Estimated by a model fitted to DFT

Fm-3m SrS(100) on F-43m CdS(100) by estimated r²SCAN+rVV10 -> work of separation 0.81 J/m²
C2/m BiSe2(10-1) on F-43m GaAs(111)A by estimated r²SCAN+rVV10 -> work of separation 1.11 J/m²
P63/mmc Os(10-10) on Pnma FeB(210) by estimated r²SCAN+rVV10 -> work of separation 4.78 J/m²
OsSi(100) (P2<sub>1</sub>3) on a GeTe(100) (Fm-3m) substrate by estimated r²SCAN+rVV10 -> work of separation 2.23 J/m²